Estimates for ideal, clean interfaces

With ML-estimated r2SCAN+rVV10, we obtain for a ZrN(100)/Ag2BaSnSe4(001) junction (remark: this method failed a lab check: work of separation) a W$_{sep}$ of 1.17 J/m².
With ML-estimated r2SCAN+rVV10, we obtain for the L12 Ni$_{3}$Si (110)/tetragonal CoSn$_{2}$ (101) interface a W$_{sep}$ of 3.18 J/m².
Calculations on the antifluorite Na$_{2}$Te (110)/rhombohedral B$_{6}$P (10-11) interface with ML-estimated r2SCAN+rVV10 yield a W$_{sep}$ of 1.16 J/m².
Calculations on the hexagonal NbN (10-12)/face-centered cubic Pt (100) interface with ML-estimated r2SCAN+rVV10 yield a W$_{sep}$ of 5.49 J/m².
Calculations on the orthorhombic TaNi$_{3}$ (010)/tetragonal TaTe$_{4}$ (100) interface with ML-estimated r2SCAN+rVV10 yield a W$_{sep}$ of 2.29 J/m².
With ML-estimated r2SCAN+rVV10, we obtain for the monoclinic Zn$_{3}$Mo$_{2}$O$_{9}$ (001)/rhombohedral TlBiTe$_{2}$ (0001) interface a W$_{sep}$ of 0.42 J/m².
Calculations on the hexagonal Ho (0001)/orthorhombic Pt$_{2}$Ge$_{3}$ (100) interface with ML-estimated r2SCAN+rVV10 yield a W$_{sep}$ of 4.1 J/m².
With ML-estimated r2SCAN+rVV10, we obtain for the tetragonal Zr$_{5}$Te$_{4}$ (110)/rhombohedral Bi$_{4}$Se$_{3}$ (0001) interface a W$_{sep}$ of 0.69 J/m².
With ML-estimated r2SCAN+rVV10, we obtain for the tetragonal TaRu (101)/hexagonal Ho (0001) interface a W$_{sep}$ of 3.56 J/m².
With ML-estimated r2SCAN+rVV10, we obtain for the orthorhombic Pd$_{7}$Se$_{4}$ (100)/tetragonal Ta$_{2}$Se (001) interface a W$_{sep}$ of 0.9 J/m².
Calculations on Fm-3m Ca(111) on P63/mmc Tl(0001) with ML-estimated r2SCAN+rVV10 yield a W$_{sep}$ of 1.33 J/m².
With ML-estimated r2SCAN+rVV10, we obtain for Cmcm ScGe2(010) on P63/mmc Zr(0001) a W$_{sep}$ of 4.22 J/m².